We used a machine-learned model to estimate what the named method would give for every value below; these are not calculations or measurements. Some random noise has been added.

Modelling Ru(0001) in contact with HfO2(001) (tetragonal zirconia type) across an interface containing 2.6 atoms/nm² of Si (remark: not checked against measurements) with surrogate DFT (r2SCAN), one finds that the relaxed work of separation (cost per unit area of detaching the film, with the impurity on the more favourable face) is about 0.7 J/m².
If you need the work of separation for the Au(111)/Sr-terminated cubic perovskite-structured SrVO3(001) interface after the addition of 0.92 ML of S (remark: not checked against measurements), surrogate DFT (r2SCAN) gives about 0.5 J/m².
The short answer is that the surrogate DFT (r2SCAN) dopant segregation energy for Ti3Sb on Si(100) with a single Pt interstitial at the interface (remark: an idealized interface) is about -2.6 eV.
Evaluating the relaxed separation energy per unit area for the La(111)/Al-terminated 312 MAX-structured Ti3AlC2(0001) junction incorporating an amount of F equivalent to 0.78 ML (remark: this method has passed no lab check, and failed one on pairs that react) with surrogate r2SCAN+rVV10 gives 1.8 J/m².
The surrogate hybrid DFT (HSE06) result for the E_bind (positive means attraction) for neutral pair from neutral constituents of Al on Si's site next to Sb on Ge's site in zinc-blende SiGe (F-43m, an ordered alloy) is 1.7 eV.
Here the interfacial segregation energy (energy at the preferred interface site, taking the semiconductor interior as zero) for interstitial N where amorphous Sc0.9Hf0.1O1.55 meets Si(100) (remark: an idealized interface; a learned potential made the glass) is given by surrogate DFT (r2SCAN) as -1.80 eV.
Based on surrogate hybrid DFT (HSE06), the pairing energy for neutral pair from neutral constituents (> 0 is attractive) for a S–Fe defect pair (S_i–Fe_Sn) in α-SnO is estimated at 1.0 eV.
Property: film-substrate work of separation (including relaxation, with the impurity remaining on the surface where it is more stable); system: the Pd(001)-on-fluorite-structured PbF2(111) interface carrying 1.3e15 atoms/cm² of B (remark: this method failed a lab check: a work of adhesion's change between two substrates); surrogate r2SCAN+rVV10 value: 0.92 J/m².
Method: surrogate r2SCAN+rVV10; property: work of separation; structure: the interface between W(110) and rock salt-structured TiN(001) containing 8.4 O atoms per square nanometre (remark: this method has passed no lab check, and failed one on pairs that react); value: 2.1 J/m².
The surrogate r2SCAN+rVV10 result for the relaxed work of separation (impurity left on the energetically preferred surface) of scheelite-structured BaWO4(001) covered first with an amount of O equivalent to 2/3 ML and then with Cd(0001) (remark: this method failed a lab check: a work of adhesion's change between two substrates) is about 0.79 J/m².
The table lists the surrogate DFT (r2SCAN) work of separation (relaxed separated slabs minus the joined interface, per unit area, with the impurity on its preferred side) for wurtzite-structured ZnO(10-10) covered first with N at a dose of 2.6e14 cm^-2 and then with In(101) (remark: not checked against measurements) as 1.2 J/m².
In the surrogate r2SCAN+rVV10 description of an overlayer of Mo(110) on rock salt-structured ZrN(110) with N impurities at 3.4e14 cm⁻² at the buried interface (remark: this method has passed no lab check, and failed one on pairs that react), the relaxed work of separation (cost per unit area of detaching the film, with the impurity on the more favourable face) is 3.3 J/m².
Surrogate hybrid DFT (HSE06) pair binding energy for neutral defects (isolated defects minus complex) for the complex formed by O-site S and Ga-site Zr in InGaZnO4 (IGZO) (P2/m, ordered alloy structure): about -0.5 eV.
The predicted interface segregation energy (referenced to the dopant inside the semiconductor, negative if the best interface site attracts it) for interstitial Pt at the W (bcc)/Si(111) interface (remark: an idealized interface), using surrogate DFT (r2SCAN), is about -2.06 eV.
Surrogate hybrid DFT (HSE06) predicts the E_bind for neutral defects (positive means attraction) for interstitial Au next to interstitial Ti in diamond cubic Si (Fd-3m) to be about 1.1 eV.
The short answer is that the surrogate hybrid DFT (HSE06) E_bind (energy cost of separating the pair) for neutral defects for a pair made of silicon-site scandium and interstitial zirconium in zincblende Si0.5Ge0.5 (ordered alloy) is 2.06 eV.
